Formula	Symmetry	Theory	Result
SrAgCrSe3	P21/m	ML-r²SCAN	largest spin moment within a sphere 2.98 μB
Zr5Mn4Cu	P4/mmm	ML-r²SCAN	states at Fermi level 0.79 per eV per atom